Properties predicted by machine learning for real and hypothetical materials.

We ran ML-DFT (r2SCAN) on the neutral copper vacancy (VCu) in K2CuGa (space group #63) (Cu-rich) and found that its E_form is 0.41 eV.

When a neutral C vacancy in HfTa2C (space group Cmmm) (C-rich) is calculated with ML-DFT (r2SCAN), the E_form is 3.17 eV.

When a neutral Te vacancy in Cs2Sb3As3Te (space group I41/a) (Te-rich) is calculated with ML-r2SCAN+rVV10, the E_form is 1.88 eV.

We ran ML-r2SCAN+rVV10 on the neutral selenium vacancy (VSe) in Tm2GeSe4S3 (space group #167) (Se-rich) and found that its E_form is 0.60 eV.

When the neutral nitrogen vacancy (VN) in Ba2MoN3 (space group #64) (N-rich) is calculated with ML-DFT (r2SCAN), the E_form is 2.83 eV.

When the neutral gallium vacancy (VGa) in ordered GaAs0.5P0.5 (space group #122) (Ga-rich) is calculated with ML-DFT (r2SCAN), the E_form is 4.20 eV.

When the neutral arsenic vacancy (VAs) in SrNi2(AsO4)2 (space group #148) (As-rich) is calculated with ML-r2SCAN+U, the E_form is 8.45 eV.

We ran ML-DFT (r2SCAN) on the neutral selenium vacancy (VSe) in Sn2Te2Se (space group #12) (Se-rich) and found that its E_form is 1.31 eV.